According to ML-r2SCAN with HSE06's shift, amorphous Hf40Ga34Y20La6 oxynitride with 34% N (remark: a learned potential made the glass; this method failed a lab check) has a refractive index n at λ = 633 nm of 2.214.

According to ML-r2SCAN with HSE06's shift, amorphous (SiO2)0.66(ZrO2)0.277(Al2O3)0.064 (remark: a learned potential made the glass; this method failed a lab check) has a refractive index n at λ = 633 nm of 1.650.

According to ML-r2SCAN with HSE06's shift, amorphous (B2O3)0.389(GeO2)0.389(TiO2)0.222 (remark: a learned potential made the glass; this method failed a lab check) has a refractive index n at λ = 633 nm of 1.648.

According to ML-r2SCAN with HSE06's shift, amorphous (SiO2)0.715(GeO2)0.249(B2O3)0.036 (remark: a learned potential made the glass; this method failed a lab check) has a refractive index n at λ = 633 nm of 1.498.

According to ML-r2SCAN with HSE06's shift, amorphous (La2O3)0.64(Y2O3)0.21(Al2O3)0.15 (remark: a learned potential made the glass; this method failed a lab check) has a refractive index n at λ = 633 nm of 2.014.

At the ML-r2SCAN with HSE06's shift level, amorphous (Al2O3)0.667(SiO2)0.291(P2O5)0.043 (remark: a learned potential made the glass; this method failed a lab check) shows a refractive index n at λ = 633 nm of 1.629.

At the ML-r2SCAN with HSE06's shift level, amorphous (Y2O3)0.331(La2O3)0.173(ZrO2)0.271(HfO2)0.226 (remark: a learned potential made the glass; this method failed a lab check) shows a refractive index n at λ = 633 nm of 2.053.

At the ML-r2SCAN with HSE06's shift level, amorphous (K2O)0.355(Y2O3)0.298(SiO2)0.347 (remark: a learned potential made the glass; this method failed a lab check) shows a refractive index n at λ = 633 nm of 1.721.

At the ML-r2SCAN with HSE06's shift level, amorphous (La2O3)0.89(In2O3)0.06(Al2O3)0.05 (remark: a learned potential made the glass; this method failed a lab check) shows a refractive index n at λ = 633 nm of 2.070.

According to ML-r2SCAN with HSE06's shift, amorphous In80Ga11Ba9 oxide (remark: a learned potential made the glass; this method failed a lab check) has a refractive index n at λ = 633 nm of 2.090.

According to ML-r2SCAN with HSE06's shift, amorphous (SiO2)0.824(Al2O3)0.135(Ta2O5)0.041 (remark: a learned potential made the glass; this method failed a lab check) has a refractive index n at λ = 633 nm of 1.529.

According to ML-r2SCAN with HSE06's shift, amorphous Ti17P27C10H46 (at.%, 1.651 g/cc) (remark: a learned potential made the glass; this method failed a lab check) has a refractive index n at λ = 633 nm of 2.426.

According to ML-r2SCAN with HSE06's shift, amorphous Si61Ta39 oxide (remark: a learned potential made the glass; this method failed a lab check) has a refractive index n at λ = 633 nm of 1.702.

At the ML-r2SCAN with HSE06's shift level, amorphous Si53Mg40B7 oxide (remark: a learned potential made the glass; this method failed a lab check) shows a refractive index n at λ = 633 nm of 1.559.

At the ML-r2SCAN with HSE06's shift level, amorphous Ta38Zr28Al27Si7 oxide (remark: a learned potential made the glass; this method failed a lab check) shows a refractive index n at λ = 633 nm of 1.987.

According to ML-r2SCAN with HSE06's shift, amorphous Ga66Lu18B16 oxide (remark: a learned potential made the glass; this method failed a lab check) has a refractive index n at λ = 633 nm of 1.836.

At the ML-r2SCAN with HSE06's shift level, amorphous (SnO2)0.649(SiO2)0.27(Al2O3)0.081 (remark: a learned potential made the glass; this method failed a lab check) shows a refractive index n at λ = 633 nm of 1.860.

At the ML-r2SCAN with HSE06's shift level, amorphous Co56Si35Zr9 oxide (remark: a learned potential made the glass; this method failed a lab check) shows a refractive index n at λ = 633 nm of 1.848.

At the ML-r2SCAN with HSE06's shift level, amorphous (In2O3)0.232(ZnO)0.45(SnO2)0.225(K2O)0.093 (remark: a learned potential made the glass; this method failed a lab check) shows a refractive index n at λ = 633 nm of 2.046.

At the ML-r2SCAN with HSE06's shift level, amorphous Cr70La17Bi13 oxide (remark: a learned potential made the glass; this method failed a lab check) shows a refractive index n at λ = 633 nm of 2.030.

According to ML-r2SCAN with HSE06's shift, amorphous Si60Na40 oxide (remark: a learned potential made the glass; this method failed a lab check) has a refractive index n at λ = 633 nm of 1.490.

At the ML-r2SCAN with HSE06's shift level, amorphous (TiO2)0.462(B2O3)0.219(SiO2)0.287(P2O5)0.031 (remark: a learned potential made the glass; this method failed a lab check) shows a refractive index n at λ = 633 nm of 1.772.

According to ML-r2SCAN with HSE06's shift, amorphous (Al2O3)0.504(Lu2O3)0.235(HfO2)0.261 (remark: a learned potential made the glass; this method failed a lab check) has a refractive index n at λ = 633 nm of 1.827.

According to ML-r2SCAN with HSE06's shift, amorphous Al68Ni22La10 oxide (remark: a learned potential made the glass; this method failed a lab check) has a refractive index n at λ = 633 nm of 1.795.

According to ML-r2SCAN with HSE06's shift, amorphous Si0.69Ca0.31O1.271N0.279 (remark: a learned potential made the glass; this method failed a lab check) has a refractive index n at λ = 633 nm of 1.668.

At the ML-r2SCAN with HSE06's shift level, amorphous (BaO)0.907(P2O5)0.093 (remark: a learned potential made the glass; this method failed a lab check) shows a refractive index n at λ = 633 nm of 1.894.

At the ML-r2SCAN with HSE06's shift level, amorphous Mo58Ni42 oxide (remark: a learned potential made the glass; this method failed a lab check) shows a refractive index n at λ = 633 nm of 2.001.

According to ML-r2SCAN with HSE06's shift, amorphous (Ta2O5)0.493(TiO2)0.507 (remark: a learned potential made the glass; this method failed a lab check) has a refractive index n at λ = 633 nm of 2.200.

According to ML-r2SCAN with HSE06's shift, amorphous Hf48Si38Ti14 oxide (remark: a learned potential made the glass; this method failed a lab check) has a refractive index n at λ = 633 nm of 1.877.

According to ML-r2SCAN with HSE06's shift, amorphous Al79Co15Hf6 oxide (remark: a learned potential made the glass; this method failed a lab check) has a refractive index n at λ = 633 nm of 1.776.

According to ML-r2SCAN with HSE06's shift, amorphous (Al2O3)0.312(WO3)0.582(P2O5)0.106 (remark: a learned potential made the glass; this method failed a lab check) has a refractive index n at λ = 633 nm of 1.704.

At the ML-r2SCAN with HSE06's shift level, amorphous Zn71B14Al9Ga6 oxide (remark: a learned potential made the glass; this method failed a lab check) shows a refractive index n at λ = 633 nm of 1.880.